Surrogate-model predictions

Formula, Functional, Remark, Work of separation [J/m²]
AlB2-type YbSi₂(10-11) with a monoclinic Pt₃Si(11-1) overlayer, surrogate r2SCAN+rVV10, -, 3.19
hexagonal AlN(11-20) with a trigonal GaPO₄(10-10) overlayer, surrogate r2SCAN+rVV10, -, 1.45
Pm-3m Ba3SnO(111) on P63/mmc Zr(0001), surrogate r2SCAN+rVV10, -, 2.23
Na(110)–Ta₂Si(112) interface, surrogate r2SCAN+rVV10, "this method has passed no lab check, and failed one on pairs that react", 1.39
hexagonal ZnS(10-10) with a rhombohedral KLaO₂(0001) overlayer, surrogate r2SCAN+rVV10, -, 0.26
hexagonal NbB₂(0001) with a tetragonal CoSn₂(110) overlayer, surrogate r2SCAN+rVV10, -, 3.71
cubic LiBr(110) with a fcc Pt(110) overlayer, surrogate r2SCAN+rVV10, this method failed a lab check: work of separation, 0.94
rhombohedral BaSiF₆(11-20) with a cubic K₂PtCl₆(111) overlayer, surrogate r2SCAN+rVV10, -, 0.33